ML-HSE06 + spin-orbit coupling predicts that InP/Al0.8125Ga0.1875As on InP(001) (remark: this method failed a lab check) has a barrier height for electrons going from InP to Al0.8125Ga0.1875As of 0.38 eV.